# Output of a DFT surrogate for known or invented materials (not first-principles results)

[ML-r²SCAN] crystalline Ni3Tc/a-HfO2 interface, with 2 interfacial O atoms per nm² (remark: a learned potential made the glass; this method failed a lab check): gate electrode EWF = 4.8 eV
[ML-r2SCAN+rVV10] Cs3Ag3SbAs (Pnma): hole effective mass mp* = 1.6 m0
[ML-r2SCAN+D3] Al6As48Se39Si3Te4 glass (remark: a learned potential made the glass): energy of formation = -0.1 eV/atom
[ML-RPBE] HfGe4Bi5 (P2/m), (11-3) surface: DFT (RPBE) adsorption energy for H* = 0.2 eV